Surrogate-model predictions

film of tetragonal Pt2Si(100) on TiAl3-type NbGa3(001) by ML-estimated r²SCAN+rVV10 -> work of separation 3 J/m²
film of Cu3Au-type NbIr3(111) on trigonal HfS2(0001) by ML-estimated r²SCAN+rVV10 (remark: this method failed a lab check: work of separation) -> work of separation 1.33 J/m²
film of orthorhombic Ca2Ge(100) on hexagonal WSe2(0001) by ML-estimated r²SCAN+rVV10 -> work of separation 0.65 J/m²
Pm-3m ThRh3(100) on Fm-3m NaCl(100) by ML-estimated r²SCAN+rVV10 (remark: this method failed a lab check: work of separation) -> work of separation 0.78 J/m²
P42/mnm SnO2(110) on R-3m YOF(0001) by ML-estimated r²SCAN+rVV10 -> work of separation 1.09 J/m²
film of FeSi-type PdGa(110) on orthorhombic SrSnO3(001) by ML-estimated r²SCAN+rVV10 (remark: this method failed a lab check: work of separation) -> work of separation 1.68 J/m²
film of hexagonal Sc5Si3(10-10) on rhombohedral CaSnF6(01-12) by ML-estimated r²SCAN+rVV10 (remark: this method failed a lab check: work of separation) -> work of separation 4.18 J/m²
P63/mmc Cr2AlC(0001) on Fm-3m LiBr(110) by ML-estimated r²SCAN+rVV10 (remark: this method failed a lab check: work of separation) -> work of separation 0.82 J/m²
film of pyrite-type PdAs2(100) on tetragonal SrHBr(001) by ML-estimated r²SCAN+rVV10 (remark: this method failed a lab check: work of separation) -> work of separation 0.47 J/m²
film of hexagonal Hf(0001) on cubic CdS(111)A by ML-estimated r²SCAN+rVV10 (remark: this method failed a lab check: work of separation) -> work of separation 2.86 J/m²
Cmcm FeAl6(100) on F-43m GaSb(110) by ML-estimated r²SCAN+rVV10 (remark: this method failed a lab check: work of separation) -> work of separation 1.36 J/m²
film of cubic Sr3SnO(110) on cubic BaSnO3(110) by ML-estimated r²SCAN+rVV10 (remark: this method failed a lab check: work of separation) -> work of separation 1.5 J/m²